Estimates, from a fitted model

Table. ML-estimated bulk modulus B [GPa].
PdZnO2 (#166) is 159
Ce0.89La0.11O1.95 is 195
RbReS4 is 14.9
SrZn(TiO3)2 (#167) is 163
FeSi(SH)6 is 24.2
ON6 is 8.1
V0.985S1.9Se0.1 is 52
F2 is 4.01